formula	symmetry	method	effective mass (holes) [m0]
Lu₂O₇Pr₂Sr	P4₂/mnm, tetragonal	ML-r²SCAN	2.54